Output of a DFT surrogate for possibly hypothetical materials (not simulated directly)

[ML-r²SCAN with hybrid band edges] amorphous Lu0.7Nb0.3S1.8 on 4H-SiC (remark: a learned potential made the glass; this method failed a lab check): conduction band offset (CBO, barrier for electrons) = -0.08 eV
[ML-r²SCAN+rVV10] Pbca ZnAs(001) on P21/m ZrS3(001) (remark: this method failed a lab check): separation work = 0.28 J/m²
[an ML model of a learned potential] amorphous Si63As33Ti4 oxide: mass density (ρ) = 2.62 g/cm³
[ML-r²SCAN] Zn2Ni16SnPd8Pt6 (I-4): estimated band gap E_g = 0.00 eV
[ML-r²SCAN+rVV10] LiTmTe2 (P4/m, No. 83), (100) face: specific surface energy = 0.51 J/m²
[an ML model of a dielectric-dependent hybrid with spin–orbit coupling] KSb0.25Nb0.75O3/Ca0.5Ba0.5HfO3 on PbHfO3(001) (remark: this method failed a lab check): CBO (Ba0.5Ca0.5HfO3 relative to KNb0.75Sb0.25O3) = 2.68 eV
[ML-r²SCAN] titanium containing dissolved rhenium at 550 kelvin: ΔG_seg (bulk → GB) = -0.44 eV
[ML-r²SCAN] Be3Rh4Nb (P4/mmm, No. 123) (remark: without LO-TO splitting): highest-frequency Γ mode without LO–TO splitting = 482 cm-1